Machine-learning estimates, not calculations

| Crystal | Functional | Remark | Work of separation [J/m²] |
|---|---|---|---|
| cubic LiGa (111)/orthorhombic ZrO$_2$ (100) junction | ML-estimated r2SCAN+rVV10 | this method failed a lab check: work of separation | 1.1 |
| orthorhombic PtSi (011)/hexagonal Ti$_3$Al (20-21) junction | ML-estimated r2SCAN+rVV10 | - | 3.5 |
| CuZn (110)/HfSiO$_4$ (100) (zircon structure) interface | ML-estimated r2SCAN+rVV10 | this method failed a lab check: a work of adhesion's change between two substrates | 0.8 |
| orthorhombic Cu$_3$Sn (100)/cubic ScRh$_3$ (111) junction | ML-estimated r2SCAN+rVV10 | - | 3.6 |
| La (111)/ZrSi$_2$ (001) (C49 structure) interface | ML-estimated r2SCAN+rVV10 | this method has passed no lab check, and failed one on pairs that react | 2.5 |
| P63/mmc Tc(10-11) on Pnma PtSi(011) | ML-estimated r2SCAN+rVV10 | - | 3.9 |
| hexagonal Tm (10-11)/cubic Al (100) junction | ML-estimated r2SCAN+rVV10 | - | 2.7 |
| hexagonal SrAg$_5$ (0001)/tetragonal NbGa$_3$ (101) junction | ML-estimated r2SCAN+rVV10 | - | 2.2 |
| cubic ZrN (100)/cubic Cr$_3$Si (111) junction | ML-estimated r2SCAN+rVV10 | - | 3.8 |
| cubic Cu (100)/cubic LuRh$_2$ (100) junction | ML-estimated r2SCAN+rVV10 | - | 3.8 |
| cubic Pd (100)/hexagonal NiAs (10-11) junction | ML-estimated r2SCAN+rVV10 | - | 3.3 |
| Sr (001)/O-terminated PdCoO$_2$ (0001) (delafossite structure) interface | ML-estimated r2SCAN+rVV10 | this method has passed no lab check, and failed one on pairs that react | 4.5 |
| cubic AlSb (110)/rhombohedral RbTbSe$_2$ (10-14) junction | ML-estimated r2SCAN+rVV10 | - | 0.4 |
| Ba (110)/TiSi (210) (FeB structure) interface | ML-estimated r2SCAN+rVV10 | this method has passed no lab check, and failed one on pairs that react | 1.6 |
| rhombohedral Al$_2$O$_3$ (01-12)/cubic RbCl (110) junction | ML-estimated r2SCAN+rVV10 | - | 0.5 |
| hexagonal TiSe (10-10)/orthorhombic BiF$_3$ (010) junction | ML-estimated r2SCAN+rVV10 | this method failed a lab check: work of separation | 0.9 |
| hexagonal TaB$_2$ (10-12)/hexagonal NiSb (0001) junction | ML-estimated r2SCAN+rVV10 | - | 3.8 |
| P63/mmc Ru(10-11) on P6322 Ni3N(11-21) | ML-estimated r2SCAN+rVV10 | - | 5.2 |
| Sr (001)/YF$_3$ (111) (β-YF3 structure) interface | ML-estimated r2SCAN+rVV10 | this method failed a lab check: a work of adhesion's change between two substrates | 0.8 |
| orthorhombic ZrSi (001)/HfO$_2$ (110) [Pca2$_1$] junction | ML-estimated r2SCAN+rVV10 | this method failed a lab check: work of separation | 2.2 |
| tetragonal CuBS$_2$ (110)/orthorhombic GeS (100) junction | ML-estimated r2SCAN+rVV10 | - | 0.4 |
| hexagonal AlB$_2$ (10-12)/cubic Co (110) junction | ML-estimated r2SCAN+rVV10 | - | 4 |
| cubic Ge (111)/orthorhombic ScAlO$_3$ (001) junction | ML-estimated r2SCAN+rVV10 | - | 1.2 |
| AgMg (110)/ZrO$_2$ (001) (tetragonal zirconia structure) interface | ML-estimated r2SCAN+rVV10 | this method failed a lab check: a work of adhesion's change between two substrates | 1.1 |
| Hf (0001)/MgGa$_2$O$_4$ (001) (spinel structure) interface | ML-estimated r2SCAN+rVV10 | this method failed a lab check: a work of adhesion's change between two substrates | 2.3 |
| Cmcm CrB(010) on P6/mmm YSi2(11-20) | ML-estimated r2SCAN+rVV10 | - | 3.4 |
| tetragonal V$_8$N (100)/tetragonal MnPd (001) junction | ML-estimated r2SCAN+rVV10 | - | 4.6 |
| W (111) [Pm-3n]/cubic Bi$_2$Ir$_2$O$_7$ (111) junction | ML-estimated r2SCAN+rVV10 | - | 4.6 |
| Fm-3m PtSn2(110) on Fm-3m InTe(100) | ML-estimated r2SCAN+rVV10 | - | 0.7 |
| rhombohedral MoS$_2$ (0001)/hexagonal LaSeF (10-12) junction | ML-estimated r2SCAN+rVV10 | - | 0.4 |
| hexagonal Ti$_2$GaC (10-10)/tetragonal MnIr (112) junction | ML-estimated r2SCAN+rVV10 | - | 3.2 |
| cubic ZrRh$_3$ (111)/cubic Nb (110) junction | ML-estimated r2SCAN+rVV10 | - | 4.8 |